Within ML-r²SCAN, amorphous 86.5SiO<sub>2</sub>-8.1La<sub>2</sub>O<sub>3</sub>-5.4SrO (mol%) (remark: a learned potential made the glass) is found to have a static relative permittivity of 6.78.
amorphous 72.4Al<sub>2</sub>O<sub>3</sub>-27.6TiO<sub>2</sub> (mol%) was studied in ML-r²SCAN (remark: a learned potential made the glass), where its static relative permittivity equals 10.8.